Co(InF$_{4}$)F [C2/c] was studied in ML-r2SCAN+U (remark: without LO-TO splitting), where its top optical phonon equals 584 cm-1.

K3Al3InPt2O10 [C2/c] was studied in ML-r2SCANh (remark: without LO-TO splitting), where its top optical phonon equals 891 cm-1.

Within ML-r2SCAN meta-GGA, Ca$_{5}$Co$_{2}$Sc$_{2}$O$_{12}$ [C2] (remark: without LO-TO splitting) is found to have a top optical phonon of 662 cm-1.

Within ML-r2SCAN meta-GGA, MgBeC [P4/nmm] (remark: without LO-TO splitting) is found to have a top optical phonon of 811 cm-1.

Within ML-r2SCAN meta-GGA, Ba$_{3}$Y$_{2}$O$_{6}$ [I4/mmm] (remark: without LO-TO splitting) is found to have a top optical phonon of 591 cm-1.

Na$_{2}$ZnV$_{2}$O$_{7}$ [P$\bar{4}$2$_{1}$m] was studied in ML-r2SCAN meta-GGA (remark: without LO-TO splitting), where its top optical phonon equals 972 cm-1.

Within ML-r2SCAN meta-GGA, Na4Al2O5 [C2/c] (remark: without LO-TO splitting) is found to have a top optical phonon of 864 cm-1.

Within ML-r2SCAN meta-GGA, Ba$_{2}$Ca$_{6}$La$_{6}$Si$_{2}$O$_{21}$ [Cm] (remark: without LO-TO splitting) is found to have a top optical phonon of 829 cm-1.